Estimates for ideal, clean interfaces

Calculations on anti-Ruddlesden-Popper Ca4P2O(001) deposited on orthorhombic Ba2PdF6(100) with ML-predicted r2SCAN+rVV10 yield an interface separation energy of 1.29 J m-2.
Calculations on tetragonal Sn(100) deposited on tetragonal Nb21S8(100) with ML-predicted r2SCAN+rVV10 yield an interface separation energy of 2.18 J m-2.
Calculations on P-3m1 PtSe2(0001) on F-43m ScPtSb(100) with ML-predicted r2SCAN+rVV10 (remark: this method failed a lab check: work of separation) yield an interface separation energy of 0.83 J m-2.
With ML-predicted r2SCAN+rVV10, we obtain for orthorhombic SrGa2Te4(010) deposited on rhombohedral InSe(0001) an interface separation energy of 0.24 J m-2.
Calculations on Pt3Sn(111) on B-ended NbB2(0001) (aluminium diboride structure) with ML-predicted r2SCAN+rVV10 (remark: this method has passed no lab check, and failed one on pairs that react) yield a work of interfacial separation per unit area of 2.98 J m-2.
Calculations on P4/mmm MnPd(110) on Pm-3m NdCd(110) with ML-predicted r2SCAN+rVV10 yield an interface separation energy of 2.56 J m-2.
Calculations on tetragonal Sr2TiO4(001) deposited on chalcopyrite-type CuPN2(101) with ML-predicted r2SCAN+rVV10 yield an interface separation energy of 1.48 J m-2.
Calculations on P6/mmm LaGa2(10-11) on Im-3m Li(110) with ML-predicted r2SCAN+rVV10 yield an interface separation energy of 1.5 J m-2.
With ML-predicted r2SCAN+rVV10, we obtain for cubic YMg(111) deposited on rhombohedral PdCoO2(0001) an interface separation energy of 5.07 J m-2.
With ML-predicted r2SCAN+rVV10, we obtain for tetragonal Hf3Ge2(111) deposited on orthorhombic ZnSiN2(100) (remark: this method failed a lab check: work of separation) an interface separation energy of 3.03 J m-2.
Calculations on cubic NbN(100) deposited on TaN(10-10) (P-6m2) with ML-predicted r2SCAN+rVV10 yield an interface separation energy of 2.08 J m-2.
Calculations on cubic YZn(110) deposited on cubic TiN(100) with ML-predicted r2SCAN+rVV10 yield an interface separation energy of 2.03 J m-2.